Machine-learning estimates for possibly hypothetical materials (not first-principles results)

Formula, Space group, Theory, Maximum shear piezoelectric response d_shear [pC/N]
Zn3BeB6O13, R3m, ML-r2SCAN meta-GGA, 0.96
As2Sr2Zn, Cmc2_1, ML-r²SCAN+rVV10 and r²SCAN, 47